Estimated by a model fitted to DFT

- cubic NiSi₂(111)/rhombohedral RbDyO₂(101̄1) stack: ML-predicted r2SCAN+rVV10 (remark: this method failed a lab check: work of separation) separation work 0.58 J/m2
- W(110) (Im3̄m)/monoclinic Ta₆S(101̄) stack: ML-predicted r2SCAN+rVV10 separation work 4.79 J/m2
- Im-3m W(100) on Pm-3m MgPd(110): ML-predicted r2SCAN+rVV10 separation work 3.36 J/m2
- hexagonal Re(101̄0)/tetragonal MnPt(110) stack: ML-predicted r2SCAN+rVV10 separation work 4.2 J/m2
- Bi₂O₃(010) with a Re(0001) overlayer: ML-predicted r2SCAN+rVV10 (remark: this method failed a lab check: a work of adhesion's change between two substrates) ideal work of separation (W_sep) 1.31 J/m2
- MoO₃(100) with an Os(0001) overlayer: ML-predicted r2SCAN+rVV10 (remark: this method failed a lab check: a work of adhesion's change between two substrates) ideal work of separation (W_sep) 1.2 J/m2
- I4/mmm In(101) on Pnma AlO2H(100): ML-predicted r2SCAN+rVV10 (remark: this method failed a lab check: work of separation) separation work 0.3 J/m2
- Fd-3m LaPt2(110) on Pnma SrNbO3(100): ML-predicted r2SCAN+rVV10 separation work 2.39 J/m2
- SiC(100) (F4̄3m)/cubic Na₃OCl(110) stack: ML-predicted r2SCAN+rVV10 separation work 0.6 J/m2
- cubic K₂Se(110)/orthorhombic ZnAs(010) stack: ML-predicted r2SCAN+rVV10 separation work 0.84 J/m2
- cubic NiMnSb(111)/cubic LaMg₃(100) stack: ML-predicted r2SCAN+rVV10 separation work 2.33 J/m2
- cubic Ir(100)/orthorhombic ThS₂(100) stack: ML-predicted r2SCAN+rVV10 (remark: this method failed a lab check: work of separation) separation work 2.42 J/m2
- trigonal TiSe₂(0001)/tetragonal MgTa₂O₆(100) stack: ML-predicted r2SCAN+rVV10 (remark: this method failed a lab check: work of separation) separation work 0.26 J/m2
- cubic Rh₂P(111)/orthorhombic Ti₂Se(010) stack: ML-predicted r2SCAN+rVV10 separation work 3.01 J/m2
- Cmcm YGe3(010) on Pnnm Pd2B(010): ML-predicted r2SCAN+rVV10 separation work 2.92 J/m2
- tetragonal CuInSe₂(110)/rhombohedral RbTmS₂(101̄4) stack: ML-predicted r2SCAN+rVV10 separation work 0.51 J/m2